A fitted model's guesses for possibly hypothetical materials.

| crystal | case | theory | remark | charge-state -1 formation energy (E_F at the VB maximum) [eV] |
|---|---|---|---|---|
| chalcopyrite silver aluminum telluride | antisite Al on the Ag sublattice, at the chemical potential limit most favorable to the defect | ML-r2SCAN+rVV10 with HSE06 band edges | further charges may be stable | 4.07 |